crystal; symmetry; system; functional; κ_lat (grain size 100 nm) [W/m·K]
Na2MnF6; P63mc, #186; for T = 300 K; ML-r2SCAN+U; 1.13